Predictions of a model fitted to DFT for real and hypothetical materials:

## SrHfO3/PbGeO3 on KNb0.5Sb0.5O3(001)
an ML model of a dielectric-dependent hybrid+SOC results
remark: this method failed a lab check
valence band offset (SrHfO3 relative to PbGeO3): -1.1 eV

## LaGaO3/Ba0.5Ca0.5Sn0.75Ti0.25O3 heterojunction, (001) orientation, at the in-plane lattice constant of Ba0.5Sr0.5Hf0.75Ti0.25O3
an ML model of a dielectric-dependent hybrid+SOC results
remark: this method failed a lab check
valence band offset (LaGaO3 relative to Ba0.5Ca0.5Sn0.75Ti0.25O3): 0.4 eV

## BiScO3/La0.5Bi0.5Sc0.5Lu0.5O3 heterojunction, (001) orientation, at the in-plane lattice constant of La0.5Bi0.5Sc0.5Lu0.5O3
an ML model of a dielectric-dependent hybrid+SOC results
remark: this method failed a lab check
valence band offset (BiScO3 relative to La0.5Bi0.5Sc0.5Lu0.5O3): 0.0 eV

## LaAlxSc1−xO3 (x = 0.75)/BiAlxSc1−xO3 (x = 0.25) heterojunction, (001) orientation, at the in-plane lattice constant of SrTiO3
an ML model of a dielectric-dependent hybrid+SOC results
remark: this method failed a lab check
valence band offset (LaAl0.75Sc0.25O3 relative to BiAl0.25Sc0.75O3): -1.1 eV

## YScO3/LaxY1−xScO3 (x = 0.5) heterojunction, (001) orientation, at the in-plane lattice constant of Sr0.5Pb0.5TiO3
an ML model of a dielectric-dependent hybrid+SOC results
remark: this method failed a lab check
valence band offset (YScO3 relative to La0.5Y0.5ScO3): 0.0 eV

## β-(AlxGa1−x)2O3 (x = 0.75)/β-Ga2O3 heterojunction, (001) orientation, at the in-plane lattice constant of β-Ga2O3
an ML model of a dielectric-dependent hybrid+SOC results
remark: this method failed a lab check
valence band offset (β-Al1.5Ga0.5O3 relative to β-Ga2O3): -0.3 eV

## BiAl0.25Lu0.75O3/NaSbO3 on NdScO3(001)
an ML model of a dielectric-dependent hybrid+SOC results
remark: this method failed a lab check
valence band offset (BiAl0.25Lu0.75O3 relative to NaSbO3): 1.5 eV

## β-(AlxGa1−x)2O3 (x = 0.375)/β-Al1.5In0.25Ga0.25O3 heterojunction, (001) orientation, at the in-plane lattice constant of β-AlIn0.25Ga0.75O3
an ML model of a dielectric-dependent hybrid+SOC results
remark: this method failed a lab check
valence band offset (β-Al0.75Ga1.25O3 relative to β-Al1.5In0.25Ga0.25O3): 0.2 eV

## β-AlxIn1−xGaO3 (x = 0.5)/β-Al1.5In0.25Ga0.25O3 heterojunction, (010) orientation, at the in-plane lattice constant of β-Al0.25In0.5Ga1.25O3
an ML model of a dielectric-dependent hybrid+SOC results
remark: this method failed a lab check
valence band offset (β-Al0.5In0.5GaO3 relative to β-Al1.5In0.25Ga0.25O3): 0.4 eV

## β-Al1.25In0.5Ga0.25O3/β-AlInxGa1−xO3 (x = 0.25) heterojunction, (−201) orientation, at the in-plane lattice constant of β-Al0.75In0.25GaO3
an ML model of a dielectric-dependent hybrid+SOC results
remark: this method failed a lab check
valence band offset (β-Al1.25In0.5Ga0.25O3 relative to β-AlIn0.25Ga0.75O3): 0.2 eV

## Ca0.5Pb0.5SnO3/PbTiO3 on PrScO3(001)
an ML model of a dielectric-dependent hybrid+SOC results
remark: this method failed a lab check
valence band offset (Ca0.5Pb0.5SnO3 relative to PbTiO3): -0.5 eV

## PbSn0.75Ti0.25O3/CaSnO3 on SrHfO3(001)
an ML model of a dielectric-dependent hybrid+SOC results
remark: this method failed a lab check
valence band offset (PbSn0.75Ti0.25O3 relative to CaSnO3): 1.2 eV

## LaAlxIn1−xO3 (x = 0.5)/KxAg1−xSbO3 (x = 0.5) heterojunction, (001) orientation, at the in-plane lattice constant of GdScO3
an ML model of a dielectric-dependent hybrid+SOC results
remark: this method failed a lab check
valence band offset (LaAl0.5In0.5O3 relative to K0.5Ag0.5SbO3): -0.6 eV

## KNbO3/KNbxSb1−xO3 (x = 0.75) heterojunction, (001) orientation, at the in-plane lattice constant of SrTiO3
an ML model of a dielectric-dependent hybrid+SOC results
remark: this method failed a lab check
valence band offset (KNbO3 relative to KNb0.75Sb0.25O3): 0.2 eV

## BiLuO3/Ba0.5Sr0.5Hf0.75Ti0.25O3 heterojunction, (001) orientation, at the in-plane lattice constant of KTaO3
an ML model of a dielectric-dependent hybrid+SOC results
remark: this method failed a lab check
valence band offset (BiLuO3 relative to Ba0.5Sr0.5Hf0.75Ti0.25O3): 1.4 eV

## K0.5Na0.5TaO3/K0.5Na0.5SbO3 on KTaO3(001)
an ML model of a dielectric-dependent hybrid+SOC results
remark: this method failed a lab check
valence band offset (K0.5Na0.5TaO3 relative to K0.5Na0.5SbO3): 0.2 eV